Properties predicted by machine learning for materials that may not exist (not first-principles results).

| Crystal | Symmetry | Method | Formation energy from the elements [eV/atom] |
|---|---|---|---|
| rhombohedral Ag2Zr3RbF12 | R3m | ML-r2SCAN+U | -3.31 |
| tetragonal SnFe2Sc | I4/mmm | ML-r²SCAN | -0.08 |
| cubic CsSSi16 | Fd-3m | ML-r²SCAN | -0.05 |
| LiPdF6 | R-3 | ML-r2SCAN+rVV10 | -1.76 |
| tetragonal PbAuLaTe | P4/nmm | ML-PBEsol | -0.83 |
| YTiCu8Ni | Cmmm | ML-r²SCAN | -0.14 |
| trigonal Ta2CTeSn | P3m1 | ML-r2SCAN+rVV10 | -0.39 |
| monoclinic AlSr3N3 | P21/c | ML-r2SCAN+rVV10 | -1.07 |